Approximate values: calculated results with some random noise added.

According to approximate r²SCAN+rVV10 with HSE06 band edges, the conduction band step from HfS<sub>2</sub> to SnS for a bilayer with SnS on top of HfS<sub>2</sub> equals 1.81 eV.
At the approximate r²SCAN+rVV10 with HSE06 band edges level, the valence band step from GeBi<sub>2</sub>Te<sub>4</sub> to Bi<sub>2</sub>Te<sub>2</sub>Se for a bilayer with GeBi<sub>2</sub>Te<sub>4</sub> on top of Bi<sub>2</sub>Te<sub>2</sub>Se (remark: this method failed a lab check: barrier for holes) is about -0.07 eV.
[approximate hybrid DFT (HSE06)] The metastable E<sub>c</sub> − ε(−1/−2) for As on Si's site next to F on O's site in α-quartz SiO2 (P3221) is about 1.75 eV.
Going by approximate DFT (r2SCAN), the most negative segregation energy for Ti in Ru at 650 K should be -0.35 eV.
